Estimates, from a fitted model

compound | ML-estimated bulk modulus [GPa]
Ti3Si0.51Ge0.49C2: 172
TmP: 99
Mn2Au4C9BrN9: 20.2
HfSnO4: 208
Ca0.98Sr0.02TiO3 [#62]: 175
CrAsSe4: 28.9
Gd0.08Y0.92Ag: 69
In7Ru3: 108
SiAs0.92P0.08: 32.8
Ca2.9Ba0.1MoNbO8.5 [#166]: 85
Rb2FeS2: 24.1
CrZn5O8: 108
MgRu2O5: 171
IrNi: 275
Ba0.8La0.2FeO2.833: 138
CuSi2: 112